| compound | space group | functional | result |
|---|---|---|---|
| monoclinic La2ZnInGaO7 | P2_1 | ML-r²SCAN | electronic permittivity by r2SCAN 4.2 |
| monoclinic ScZrTaO6 | Pc | ML-HSE | electronic permittivity 4.5 |